Estimates, from a fitted model

For each compound: ML-estimated enthalpy of formation [eV per atom]; ML-estimated volume per atom [Å³]; ML-estimated highest phonon frequency [cm⁻¹]; ML-estimated Debye characteristic temperature [K]
Gd5As3: -1.3 26 190 231
Pt3Sb4: -0.46 21 190 210
Ba12Be17O29: -3.1 13.5 970 424
Ti3Bi4Mo2P6O33: -2.3 13.3 1200 388
CdH2: 0.17 12.4 1400 243
cobalt(II) hydride: 0.03 5.8 1300 607
Rb3As2Cl9: -1.4 29 330 178
KInO2: -1.9 14.3 480 415
LaAl4: -0.39 21 360 395
NdGaI6: -1.1 41 200 119
FeP3F12: -2.6 15.4 920 220
Gd2Ru17: -0.02 15.2 280 373
Cu0.53Fe0.54Cr1.95Sc0.1Se4: -0.68 19.9 300 273
RbEuAsO4: -2.5 16.4 800 285
Ni3As: -0.32 11.7 300 327
Fe0.71Cr1.29Te3: -0.31 23 230 204